Estimates, from a fitted model

Each compound, then its ML-estimated lattice constant [Å]
K4Na2Ge4TiO13 (P4nc) is 9.4
tetragonal PdCCl2O (P42/m, no. 84) is 9.1
hexagonal intermetallic Tb0.9Tm0.1 (P63/mmc, no. 194) is 5.34
tetragonal DySeF (P4/nmm, no. 129) is 4.00
Ti0.93Hf0.07C (Fm-3m) is 4.74
hexagonal intermetallic Fe0.5Re0.5 (P63/mmc, no. 194) is 2.77
hexagonal Dy3Mg0.49Ba0.01SnSe7 (P63, no. 173) is 10.3
cubic Mg5Ga2Te8 (magnesium gallium telluride) (F-43m, no. 216) is 7.5
hexagonal LiN12 (lithium nitride) (P6/mmm, no. 191) is 7.1
cubic intermetallic GdTm (Pm-3m, no. 221) is 3.62
cubic HfSbF6 (Fm-3m, no. 225) is 9.9
cubic SbMo6I14 (Pn-3, no. 201) is 12.6
tetragonal TaTiFeO6 (tantalum titanium iron oxide) (P42/mnm, no. 136) is 4.58
cubic BaRu4As12 (barium ruthenium arsenide) (Im-3, no. 204) is 8.6
rhombohedral KBrC2O2 (R-3, no. 148) is 7.5
cubic Sr3GeN (Pm-3m, no. 221) is 5.20